Calculated results with some random noise added

According to approximate HSE06, Lu at a site normally held by Hf next to an empty O lattice site in monoclinic HfO2 has a transition level for -1/-2 relative to the VBM of 5.55 eV.
At the approximate HSE06 level, substitutional Al on the Si sublattice next to C replacing a Si atom in beta-Si3N4 [P63/m] shows an energy of the -2/-3 transition above the valence band top of 4.79 eV.
At the approximate HSE06 level, F on O's site next to a vacancy of O in θ-Al2O3 shows a thermodynamic charge transition level (0/-1) from the valence band of 6.27 eV.
According to approximate HSE06, a vacancy left by a missing C atom paired with O on the C sublattice at nearest-neighbour distance in diamond has a ε(+1/0) − E_V of 1.78 eV.
At the approximate HSE06 level, substitutional phosphorus on the silicon sublattice paired with a hydrogen atom at an interstitial site in HfSiO4 [I41/amd] shows a transition level above valence band (+2/0) of 4.49 eV.
At the approximate HSE06 level, C at a B site beside a Be atom occupying a B site in cubic BN shows a position of the 0/-2 level above the VBM of 5.67 eV.
According to approximate HSE06, substitutional carbon on the oxygen sublattice paired with a fluorine atom occupying an oxygen site in HfZrO4 [Pc] (an ordered alloy) has a transition level above valence band (+3/+1) of 2.73 eV.
According to approximate HSE06, the S-on-Si substitution and S substituting for Si side by side in diamond cubic Si [Fd-3m] has a transition level above valence band (+1/0) of 1.06 eV.
According to approximate HSE06, a complex of a F_O substitution and the lanthanum vacancy in rhombohedral LaAlO3 has a position of the +2/+1 level above the VBM of -0.04 eV.
According to approximate HSE06, a complex of a C_O substitution and Cl at an O site in baddeleyite (ZrO2) (remark: a level of C_O–Cl_O may be missing) has a +4/+3 level relative to the VBM of 2.39 eV.
At the approximate HSE06 level, the nearest-neighbour pair of the B-on-Ga substitution and an empty Ga lattice site in zinc-blende GaAs (remark: B_Ga–v_Ga can rearrange into a lower defect) shows a E(-1/-2) − E_VBM of 0.68 eV.
At the approximate hybrid DFT (HSE06) level, fluorine substituting for carbon neighboring vanadium substituting for silicon in 4H-SiC (remark: F_C–vanadium_Si(+4) may not be converged) shows a (3+/4+) defect level above the top of the valence band of 0.05 eV.
At the approximate HSE06 level, a Ca atom occupying an Al site in wurtzite AlN [P63mc] shows a ε(0/-1) − E_V of 1.78 eV.
According to approximate HSE06, the Al_In-Mg_In complex in bixbyite In2O3 (remark: the host may rearrange around Al_In–Mg_In(+1); the host may rearrange around Al_In–Mg_In(+2)) has a location of ε(+2/+1) above the valence band edge of 0.75 eV.
According to approximate HSE06, a single Cl atom replacing O immediately neighbouring the Be_Ga substitutional defect in β-Ga2O3 has a transition level for +1/0 relative to the VBM of -0.03 eV.
At the approximate HSE06 level, Sc on Ce's site next to a vacancy of O in ceria (CeO2) [Fm-3m] (remark: a lower state of Sc_Ce–v_O(0) may be missing) shows a ε(+1/0) − E_V of 2.7 eV.